Values estimated by a neural network for materials that may not exist (not simulated directly):

Compound & Theory & ρ [g cm⁻³] \\
\hline
Si$_{0.42}$Sc$_{0.21}$Mg$_{0.2}$Y$_{0.17}$O$_{1.61}$ glass & an ML model of a learned potential & 3.3 \\
Si$_{0.54}$Al$_{0.37}$Sc$_{0.09}$O$_{1.77}$ glass & an ML model of a learned potential & 2.5 \\
amorphous As28Se2S70 & an ML model of a learned potential & 2.7 \\
amorphous La60Al32Sb8 oxide & an ML model of a learned potential & 5.2 \\
amorphous Si45Ta44Al11 oxynitride with 40% N & an ML model of a learned potential & 5.2 \\
amorphous Al57Si26Sc17 oxide & an ML model of a learned potential & 2.9 \\
MgSiO$_{x}$N$_{y}$ glass (Mg:Si = 51:49, O:N = 65:35) & an ML model of a learned potential & 2.8 \\
TiGaO$_{x}$N$_{y}$ glass (Ti:Ga = 67:33, O:N = 72:28) & an ML model of a learned potential & 4.6 \\
SiSrTaTiO$_{x}$N$_{y}$ glass (Si:Sr:Ta:Ti = 62:21:12:5, O:N = 77:23) & an ML model of a learned potential & 3.7 \\
amorphous Sc35La34Si31 oxide & an ML model of a learned potential & 4.5 \\
amorphous S92Ti8 oxide & an ML model of a learned potential & 3.0 \\
As$_{48}$Sb$_{14}$Se$_{38}$ glass & an ML model of a learned potential & 4.7 \\
amorphous As6Se81S13 & an ML model of a learned potential & 3.8 \\
Po$_{43}$S$_{49}$Si$_{8}$ glass & an ML model of a learned potential & 4.1 \\
Ge$_{15}$S$_{13}$Se$_{10}$Si$_{13}$Te$_{49}$ glass & an ML model of a learned potential & 4.3 \\
amorphous Si72Y28 oxide & an ML model of a learned potential & 3.0 \\
Ge$_{48}$S$_{19}$Se$_{33}$ glass & an ML model of a learned potential & 4.2 \\
Al$_{0.42}$Y$_{0.38}$Si$_{0.2}$O$_{1.6}$ glass & an ML model of a learned potential & 3.8 \\
SiYSrO$_{x}$N$_{y}$ glass (Si:Y:Sr = 58:25:17, O:N = 76:24) & an ML model of a learned potential & 3.7 \\
SiYTiO$_{x}$N$_{y}$ glass (Si:Y:Ti = 34:33:33, O:N = 66:34) & an ML model of a learned potential & 4.2 \\
Ge$_{4}$Se$_{45}$Si$_{17}$Te$_{34}$ glass & an ML model of a learned potential & 4.1 \\
Mg$_{0.38}$Si$_{0.36}$Al$_{0.26}$O$_{1.49}$ glass & an ML model of a learned potential & 2.7 \\
amorphous Ge17Sb19Ga64 & an ML model of a learned potential & 5.0 \\
amorphous La42Si29Ta29 oxynitride with 39% N & an ML model of a learned potential & 6.1 \\
Ge$_{55}$Se$_{33}$Si$_{12}$ glass & an ML model of a learned potential & 4.4 \\
amorphous Al57Ge29Y14 oxynitride with 10% N & an ML model of a learned potential & 3.6 \\
Ge$_{7}$S$_{79}$Te$_{14}$ glass & an ML model of a learned potential & 2.8 \\
Si$_{0.51}$Ti$_{0.31}$Y$_{0.1}$Al$_{0.08}$O$_{1.91}$ glass & an ML model of a learned potential & 3.0 \\
amorphous Sn24Ga8S58Te10 & an ML model of a learned potential & 3.9 \\
GeYO$_{x}$N$_{y}$ glass (Ge:Y = 68:32, O:N = 89:11) & an ML model of a learned potential & 4.3 \\
Al$_{0.48}$Si$_{0.3}$Sc$_{0.22}$O$_{1.65}$ glass & an ML model of a learned potential & 2.9 \\
Al$_{11}$As$_{14}$S$_{55}$Sb$_{16}$Se$_{4}$ glass & an ML model of a learned potential & 3.5 \\